{"compound": "Rb2Sc2B2TeO10", "space_group": "No. 14", "system": "(110) surface plane, from the bulk band edges", "method": "ML-r²SCAN+rVV10", "ionization potential (IP) [eV]": 5.85}
{"compound": "Ga2Sn2O3", "space_group": "C2/c", "method": "ML-r²SCAN+rVV10", "ωp [eV]": 4.02}
{"compound": "Nd2MgV2FeO9", "space_group": "I41/amd", "method": "ML-DFT-HSE06", "remark": "4f levels left out", "predicted energy band gap [eV]": 1.71}
{"compound": "C19H14N4ORu", "space_group": "No. 2", "method": "ML-r²SCAN+rVV10", "E_form [eV/atom]": 0.00}